Learned estimates of DFT results (not calculations):

formula	symmetry	system	theory	remark	result
Bi2Sr2Ba3Sb3P5	Pmm2	-	ML-r²SCAN	-	shear modulus 18.1 GPa
Mn2UThRb2Te3S3	P3m1	-	ML-r²SCAN	-	shear modulus 15.5 GPa
SrBa2O3	Immm	H(i), at the allowed chemical potentials that minimize its formation energy	ML-r2SCAN with HSE06 band edges	further charges may be stable	formation energy with Fermi level in mid gap 0.48 eV
TiAl(101) on Nb2O5(111) (B-type pentoxide structure)	-	-	ML-r2SCAN+rVV10	this method failed a lab check	work of separation 2.19 J/m²
In0.3125Ga0.6875As0.3125Sb0.6875/In0.75Al0.25P on InAs(001)	-	-	ML-HSE06+SOC	this method failed a lab check	electron barrier from the first layer into the second 0.23 eV
Ca3As4	Fdd2	temperature: 300	ML-r2SCAN+rVV10	-	mean lattice thermal conductivity with one isotope of each element at 300 K by the Boltzmann equation in r2SCAN 2.21 W/(m K)
TaC(100) (Fm-3m)/Ba3In2O6(001) (I4/mmm)	-	-	ML-r2SCAN+rVV10 with HSE06 band edges	this method failed a lab check	electron barrier -0.37 eV
junction between BaHf0.75Ti0.25O3 and Ca0.5Pb0.5Zr0.5Sn0.5O3, pseudomorphic on BaSn0.5Ti0.5O3(001)	-	-	an ML model of a dielectric-dependent hybrid+SOC	this method failed a lab check	electron barrier from the first layer into the second 1.05 eV
CrTlK2Br6	P21/c	(100) facet, from the bulk band edges	ML-HSE06	-	ionization energy 6.39 eV
GaPbF5	P212121	(102) facet, from the bulk band edges	ML-HSE06	-	ionization energy 9.30 eV
Sc4Rh2PtGa	R-3m	-	ML-r²SCAN	-	formation energy -0.99 eV/atom
LaGaO3/PbSnO3 on K0.5Ag0.5NbO3(001)	-	-	an ML model of a dielectric-dependent hybrid+SOC	this method failed a lab check	hole barrier from the first layer into the second -0.55 eV
CdPd3Zr2	P4mm	-	ML-r²SCAN	-	predicted band gap 0.00 eV
Mg6LaCa8	R-3	-	ML-r2SCAN+rVV10	-	shear modulus 12.1 GPa
AlNi3Mo6P2	C2	V(P)^{0}, under phosphorus-rich conditions	ML-r²SCAN	-	formation energy 3.56 eV
amorphous Si2In2O7 on InAlAs2	-	-	ML-r2SCAN with hybrid band edges	a learned potential made the glass; this method failed a lab check	electron barrier 0.10 eV